According to ML-r2SCAN+rVV10, Pm-3m CuAu3(100) on P-4m2 InGaAs2(001) [zincblende (100)] (remark: this method failed a lab check) has a work of interfacial separation of 1.7 J m⁻².
At the ML-r2SCAN level, AlPaBr6Cl2 (space group P1) shows an ε_∞ (r2SCAN) of 3.1.
At the ML-r2SCAN level, rhombohedral SrCaO2 (space group R-3m) shows an optical dielectric constant of 3.5.
According to ML-HSE06, the (20-1) surface of La4PdO7 (space group C2/m) (from the bulk band edges) has a VBM depth below vacuum of 5.4 eV.
According to ML-r2SCAN+rVV10, Sm4Hf2Al2As4C3 (space group Pm) has a bulk modulus K of 111 GPa.
At the ML-r2SCAN on a learned potential's paths level, oxygen vacancy hopping in cubic Ba2ZrTiO6 (space group Fm-3m) (ion charge: -2, path: the easiest) shows a migration energy barrier of 0.7 eV.
According to ML-r2SCAN, the (001) surface of Mg9Lu2O12 (space group C2/m) has a surface energy per unit area of 1.0 J m⁻².
According to ML-r2SCAN+rVV10, bilayer Mn2SbO2 (remark: this method failed a lab check) has an interlayer separation energy of 0.44 J m⁻².
At the ML-r2SCAN level, V in Pd at 600 K shows an intergranular segregation free energy of -0.1 eV.
At the ML-r2SCAN+rVV10 level, the Si(111) [Fd-3m]/ZnAs(100) [Pbca] interface (remark: this method failed a lab check) shows a work of interfacial separation of 1.8 J m⁻².
According to ML-r2SCAN+rVV10, a K(110) coating on LiCl(001) (remark: this method failed a lab check) has a work of separation (WoS) of 0.2 J m⁻².
According to an ML model of a dielectric-dependent hybrid+SOC, the junction between β-Al0.25In0.5Ga1.25O3 and β-Ga1.25Al0.75O3, strained to β-Al1.5Ga0.5O3 (−201) (remark: this method failed a lab check) has a valence band discontinuity ΔE_v (positive if higher in β-Al0.25In0.5Ga1.25O3) of 0.6 eV.